According to ML-DFT-r2SCAN, Am3GaS6 (Cmc2_1, #36) has a formation energy from the elements of -1.7 eV per atom.